Estimates, from a fitted model

# ML-estimated direct gap [eV]; ML-estimated formation enthalpy [eV/atom]; ML-estimated volume per atom [Å³]
Ca3ZnSnTe5: 1.4, -1.2, 29.9
CsMnPS4: 2.8, -1.0, 27.2
Ba2Se3O8: 5.1, -1.9, 17.33
Fd-3m Ge0.99Ga0.01: 0.80, 0.00, 23.0
LuTeBr: 2.6, -1.7, 33.0
Cs2AlC2: 2.3, -0.01, 29.3
CsSiTe3: 1.4, -0.61, 38.7
Co(AsP)3: 0.72, -0.24, 17.23
Mg3PO: 2.8, -1.7, 14.36
AgGaGeTe4: 1.0, -0.23, 30.0
R-3c K2Nb4O11: 4.0, -2.8, 14.34
Ce2Br5: 1.9, -2.2, 31.6
IrSi3Sb3: 1.1, -0.27, 21.6
GeS0.47Se0.53: 1.4, -0.33, 21.6
Sr3AsCl3: 3.0, -2.3, 31.0
strontium iron niobate (Sr2FeNbO6): 2.5, -2.9, 12.49
FeSn4P4: 0.62, -0.21, 20.7
Rb2NaP: 1.0, -0.38, 34.7
R-3m As0.77Sb1.23S3: 1.9, -0.25, 24.0
VRhSe: 0.72, -0.57, 15.40
K3Cd4Sn2As5: 0.66, -0.38, 27.3
CaCu3Ti4S12: 0.60, -1.2, 18.19
SnS0.4O1.6: 3.4, -1.7, 14.48
Ti2YInO7: 4.4, -3.1, 11.61